Q: What does ML-r2SCAN with HSE06 band edges give for Re on Si(001), with Hf segregation (remark: this method failed a lab check)?
A: The φBn is 0.5 eV.

Task: estimate the ML-r2SCAN with HSE06 band edges result for RuZn₃ on InGaAs₂(001) (remark: this method failed a lab check).
Answer: φBn -0.1 eV

Q: What does ML-r2SCAN with HSE06 band edges give for PtSn₂ on 6H-SiC(0001̄) (remark: this method failed a lab check)?
A: The φBn is 1.1 eV.

Task: estimate the ML-r2SCAN with HSE06 band edges result for MgCu₂ on SiGe(001) (remark: this method failed a lab check).
Answer: φBn 0.5 eV

Q: What does ML-r2SCAN with HSE06 band edges give for Hf₅Ga₃ on BAs(001) (remark: this method failed a lab check)?
A: The φBn is 1.1 eV.

Task: estimate the ML-r2SCAN with HSE06 band edges result for TaAl₃ on InGaP₂(001) (remark: this method failed a lab check).
Answer: φBn 0.6 eV

Task: estimate the ML-r2SCAN with HSE06 band edges result for ErBi on ZnO(0001) (remark: this method failed a lab check; 4f levels left out).
Answer: φBn -0.7 eV

Q: What does ML-r2SCAN with HSE06 band edges give for PtGe on Ge(110) (remark: this method failed a lab check)?
A: The φBn is 0.7 eV.

Task: estimate the ML-r2SCAN with HSE06 band edges result for AuIn₂ on diamond(110) (remark: this method failed a lab check).
Answer: φBn 4.0 eV

Q: What does ML-r2SCAN with HSE06 band edges give for NiB on 4H-SiC(0001̄) (remark: this method failed a lab check)?
A: The φBn is 1.2 eV.

Q: What does ML-r2SCAN with HSE06 band edges give for Ni₄B₃ on AlGaN₂(0001) (remark: this method failed a lab check)?
A: The φBn is 2.2 eV.

Task: estimate the ML-r2SCAN with HSE06 band edges result for ScB₁₂ on In₂AsP(001) (remark: this method failed a lab check).
Answer: φBn -0.2 eV

Task: estimate the ML-r2SCAN with HSE06 band edges result for Mg₂Er on diamond(110) (remark: this method failed a lab check; 4f levels left out).
Answer: φBn 4.3 eV

Task: estimate the ML-r2SCAN with HSE06 band edges result for Pb on ZnO(101̄0) (remark: this method failed a lab check).
Answer: φBn 0.0 eV

Q: What does ML-r2SCAN with HSE06 band edges give for Re₂P on Si(110), with Li segregation (remark: this method failed a lab check)?
A: The φBn is 0.4 eV.

Task: estimate the ML-r2SCAN with HSE06 band edges result for Be₄B on AlGaN₂(0001̄) (remark: this method failed a lab check).
Answer: φBn 1.4 eV

Q: What does ML-r2SCAN with HSE06 band edges give for YSb on GaN(0001̄) (remark: this method failed a lab check)?
A: The φBn is 0.5 eV.

Q: What does ML-r2SCAN with HSE06 band edges give for Ti₂Ga on InAlP₂(001) (remark: this method failed a lab check)?
A: The φBn is 1.0 eV.

Q: What does ML-r2SCAN with HSE06 band edges give for TiPt₈ on AlN(0001̄) (remark: this method failed a lab check)?
A: The φBn is 2.6 eV.

Q: What does ML-r2SCAN with HSE06 band edges give for HfN on InAlP₂(110) (remark: this method failed a lab check)?
A: The φBn is 1.0 eV.

Task: estimate the ML-r2SCAN with HSE06 band edges result for ScP on H-terminated diamond(110) (remark: this method failed a lab check).
Answer: φBn 4.6 eV

Q: What does ML-r2SCAN with HSE06 band edges give for LaRu2 on diamond(110) (remark: this method failed a lab check)?
A: The φBn is 4.1 eV.

Q: What does ML-r2SCAN with HSE06 band edges give for CaAl₂ on 4H-SiC(0001) (remark: this method failed a lab check)?
A: The φBn is 1.2 eV.

Q: What does ML-r2SCAN with HSE06 band edges give for Ni₄B₃ on GaSb(001) (remark: this method failed a lab check)?
A: The φBn is 0.4 eV.

Task: estimate the ML-r2SCAN with HSE06 band edges result for NbPd₃ on O-terminated diamond(001) (remark: this method failed a lab check).
Answer: φBn 3.1 eV

Task: estimate the ML-r2SCAN with HSE06 band edges result for TiIr on H-terminated diamond(001) (remark: this method failed a lab check).
Answer: φBn 4.6 eV

Task: estimate the ML-r2SCAN with HSE06 band edges result for CoGa on AlGaN₂(0001̄) (remark: this method failed a lab check).
Answer: φBn 1.6 eV

Q: What does ML-r2SCAN with HSE06 band edges give for CoSi on AlN(0001̄) (remark: this method failed a lab check)?
A: The φBn is 1.8 eV.

Task: estimate the ML-r2SCAN with HSE06 band edges result for GdSi₂ on In₂AsP(001) (remark: this method failed a lab check; 4f levels left out).
Answer: φBn -0.2 eV

Q: What does ML-r2SCAN with HSE06 band edges give for MoNi4 on InP(001) (remark: this method failed a lab check)?
A: The φBn is 0.4 eV.

Task: estimate the ML-r2SCAN with HSE06 band edges result for Nb₆C₅ on β-Ga₂O₃(001) (remark: this method failed a lab check).
Answer: φBn 0.1 eV

Task: estimate the ML-r2SCAN with HSE06 band edges result for ZrN on c-BN(110) (remark: this method failed a lab check).
Answer: φBn 2.8 eV